## rubidium yttrium neptunium oxide Rb2YNpO6 (Fm-3m), (210) surface plane, from the bulk band edges
ML-r2SCAN+U results
ionisation energy: 5.08 eV

## Ca-Mg-Ag compound CaMg6Ag4 (P-6m2), neutral Ag vacancy (V_Ag), Ag-rich growth conditions
ML-DFT-r2SCAN results
formation energy: 0.78 eV

## B3C6Ga5(010) (Cm)
ML-DFT-r2SCAN results
specific surface energy: 1.76 J/m^2

## titanium tantalum carbide TiTaC (Imma)
ML-DFT-r2SCAN results
room-temperature resistivity: 25.7 μΩ-cm

## amorphous SiO2–HfO2 dielectric stack incorporating a layer of Al–P–O with cation fractions of 50% Al and 50% P
ML-DFT-r2SCAN results
remark: a learned potential made the glass; this method failed a lab check; the HfO2 is largely crystalline
gate threshold voltage shift: -0.103 V

## amorphous SiO2/HfO2 with an oxide layer of 75% Ta and 25% Gd
ML-DFT-r2SCAN results
remark: a learned potential made the glass; this method failed a lab check; the HfO2 is largely crystalline
gate threshold voltage shift: -0.173 V

## Mg-Co-Sn-Pd compound Mg8CoSn7Pd48 (Fm-3m)
ML-DFT-r2SCAN results
compression modulus: 156 GPa

## As12Ge32Nb44Sb12 glass
ML-r2SCAN+rVV10 results
remark: a learned potential made the glass
E_form: -0.18 eV per atom

## β-AlGaO3/β-Al0.75Ga1.25O3 on β-Al0.5In0.25Ga1.25O3(−201)
an ML model of a dielectric-dependent hybrid + spin-orbit coupling results
remark: this method failed a lab check
band offset CBM(β-Al0.75Ga1.25O3) − CBM(β-AlGaO3): -0.25 eV

## BiGaO3 (010) on top of TaON (100)
ML-r2SCAN+rVV10 with HSE06 band edges results
band offset VBM(BiGaO3) − VBM(TaON): 1.82 eV

## GeO4Sn (Cmmm), Al replacing Sn (Al_Sn)
ML-DFT-HSE06 results
remark: further charges may be stable
(1-/0) charge transition level above the VBM: 0.68 eV

## Sr-Al compound Sr3Al (P-1)
ML-DFT-r2SCAN results
compression modulus: 16.5 GPa

## Mg0.89Al0.11O1.055 glass
ML-DFT-r2SCAN results
remark: a learned potential made the glass
low-frequency dielectric constant: 9.7

## CaCuN2Te (P-1)
ML-DFT-r2SCAN results
clamped-ion dielectric permittivity ε(∞): 9.0

## hafnium titanium zinc nitride Hf2TiZnN (P2/c)
ML-DFT-r2SCAN results
plasma frequency ωp: 2.75 eV

## cesium calcium chloride Cs4Ca3Cl10 (I4/mmm)
ML-r2SCAN+U+rVV10 results
ΔHf: -2.59 eV per atom